Estimates for ideal, clean interfaces

formula & method & remark & work of separation W$_{sep}$ [J m-2] \\
\hline
fcc Ag(100) covered by C15 PrMg$_{2}$(111) & ML-predicted r2SCAN+rVV10 & - & 1.9 \\
cubic Nb$_{3}$Pt(110) covered by D022 NbGa$_{3}$(101) & ML-predicted r2SCAN+rVV10 & - & 4.2 \\
Ni(001) on AlF3(01−12) (rhombohedral trifluoride structure) & ML-predicted r2SCAN+rVV10 & this method failed a lab check: a work of adhesion's change between two substrates & 0.5 \\
R-3 CaMgC2O6(10-11) on P21 Te2O5(001) & ML-predicted r2SCAN+rVV10 & - & 0.6 \\
I4/mmm Dy2O2Te(101) on Cmc21 K2Se3(110) & ML-predicted r2SCAN+rVV10 & - & 0.6 \\
C15 HfMo$_{2}$(110) covered by pyrite-type PdSb$_{2}$(110) & ML-predicted r2SCAN+rVV10 & - & 3.6 \\
cubic CaS(100) covered by tetragonal Ta$_{2}$Ni(101) & ML-predicted r2SCAN+rVV10 & this method failed a lab check: work of separation & 1.5 \\
rhombohedral NaTmS$_{2}$(10-14) covered by hexagonal Zr$_{5}$Al$_{3}$C(10-10) & ML-predicted r2SCAN+rVV10 & this method failed a lab check: work of separation & 1.3 \\
tetragonal NbP(001) covered by tetragonal NbTe$_{4}$(100) & ML-predicted r2SCAN+rVV10 & - & 2.3 \\
hexagonal WS$_{2}$(0001) covered by fcc Rh(100) & ML-predicted r2SCAN+rVV10 & this method failed a lab check: work of separation & 1.8 \\
F-43m CdSe(110) on P21/c SrNb2O6(010) & ML-predicted r2SCAN+rVV10 & - & 0.5 \\
I-42d AgAlTe2(101) on P21/m PbTi3O7(100) & ML-predicted r2SCAN+rVV10 & - & 0.4 \\
rhombohedral RbLaO$_{2}$(0001) covered by C15 ScNi$_{2}$(111) & ML-predicted r2SCAN+rVV10 & this method failed a lab check: work of separation & 0.5 \\
P63/mmc Mo2GaC(0001) on P4/nmm CuMnAs(001) & ML-predicted r2SCAN+rVV10 & - & 4.4 \\
spinel ZnRh$_{2}$O$_{4}$(111) covered by hexagonal Cd(0001) & ML-predicted r2SCAN+rVV10 & this method failed a lab check: work of separation & 1.9 \\
fcc Rh(110) covered by cubic Ir(100) & ML-predicted r2SCAN+rVV10 & - & 5.5 \\